* Nb₃Ir/silicon(110), with segregated S: ML-r2SCAN with HSE06 band edges (remark: this method failed a lab check) electron barrier height 0.40 eV
* zinc silicon phosphide (ZnSiP₂) (Pna2₁), at 300 K: ML-DFT-r2SCAN lattice thermal conductivity without isotope scattering 29.4 W/mK
* Sc2Au2Sn (P4/mbm): ML-DFT-HSE06 predicted VBM–CBM gap 0.00 eV
* R-3m CuInO2(11-20) on Fm-3m ZrO2(111): ML-r2SCAN+rVV10 (remark: this method failed a lab check) work of separation W_sep 1.31 J m⁻²
* Cs₃Na₂Al₃TiF₁₈ (R3m): ML-DFT-r2SCAN bulk modulus B0 32.0 GPa
* NbMoSn2 (R-3m), (10-11) surface: ML-DFT-r2SCAN work function Φ 4.49 eV
* Co₆PtRh(112) surface (C2/m): ML-RPBE E_ads(H) from RPBE -0.39 eV
* Sc₃AlTe₆ (Cmc2₁): ML-DFT-HSE06 predicted VBM–CBM gap 1.22 eV
* AuGaTc (F-43m), (111) surface: ML-DFT-r2SCAN surface energy σ 0.91 J m⁻²
* amorphous Si₀.₆Ho₀.₄O₁.₈/indium phosphide heterojunction: ML-r2SCAN with hybrid band edges (remark: a learned potential made the glass; this method failed a lab check; 4f levels left out) conduction band offset (CBO, Si₀.₆Ho₀.₄O₁.₈ relative to InP) 3.52 eV
* Sr₂Sc₄Ni₃S₃ (C2): ML-DFT-r2SCAN plasma energy ħω_p 1.93 eV
* Be₁₅NiO₁₆ (P6₃/mmc), Va_O migration, ion charge: 1, path: the easiest: ML-HSE06 on a learned potential's paths migration energy 2.43 eV
* Au₂Cu₂In(110) surface (P4₂/mnm): ML-RPBE E_ads(N) from RPBE 1.84 eV
* In0.3125Al0.4375Ga0.25P/Hg0.125Mg0.875S on GaAs(001): ML-HSE06+SOC (remark: this method failed a lab check) band offset CBM(Hg₀.₁₂₅Mg₀.₈₇₅S) − CBM(In₀.₃₁₂₅Al₀.₄₃₇₅Ga₀.₂₅P) -0.16 eV
* Si₃Ge(210) [P4̄m2] [diamond structure (310)] on a lead sulfide (100) [Fm3̄m] substrate: ML-r2SCAN+rVV10 with HSE06 band edges band offset VBM(Si₃Ge) − VBM(PbS) 0.13 eV
* In0.5625Al0.4375As/MgSe on InP(001): ML-HSE06+SOC (remark: this method failed a lab check) band offset CBM(MgSe) − CBM(In₀.₅₆₂₅Al₀.₄₃₇₅As) 0.52 eV